Output of a DFT surrogate for possibly hypothetical materials (not first-principles results)

Within ML-DFT (r2SCAN), Fe2PtSi (space group F-43m) is found to have an intrinsic resistivity at 300 K of 16.7 uOhm cm.
Mn2As (space group P4/nmm) was studied in ML-DFT-PBEsol, where its intrinsic resistivity at 300 K equals 98 uOhm cm.
Th3ZrNi4 (space group Pmm2) was studied in ML-DFT (r2SCAN), where its intrinsic resistivity at 300 K equals 38.7 uOhm cm.
Within ML-DFT (r2SCAN), Sc2PTe (space group R-3m) is found to have an intrinsic resistivity at 300 K of 24.5 uOhm cm.
CrMnAl2 (space group P4mm) was studied in ML-DFT-PBEsol, where its intrinsic resistivity at 300 K equals 31.2 uOhm cm.
Within ML-PBEsol with spin–orbit coupling, RhPt2Au (space group R-3m) is found to have an intrinsic resistivity at 300 K of 12.2 uOhm cm.
Within ML-DFT (r2SCAN), PtAgAu4 (space group Pm) is found to have an intrinsic resistivity at 300 K of 4.32 uOhm cm.
CsHf10H4Pd2Rh6 (space group P3m1) was studied in ML-DFT-PBEsol, where its intrinsic resistivity at 300 K equals 43.6 uOhm cm.
Fe8C (space group I4/mmm) was studied in ML-DFT-PBEsol, where its intrinsic resistivity at 300 K equals 28.2 uOhm cm.
BaFe2As2 (space group I4/mmm) was studied in ML-DFT-PBEsol, where its intrinsic resistivity at 300 K equals 72 uOhm cm.
ZnMn2 (space group P6_3/mmc) was studied in ML-DFT (r2SCAN), where its intrinsic resistivity at 300 K equals 87 uOhm cm.
Within ML-DFT (r2SCAN), Sr2Ni5Sn4 (space group R-3m) is found to have an intrinsic resistivity at 300 K of 38.2 uOhm cm.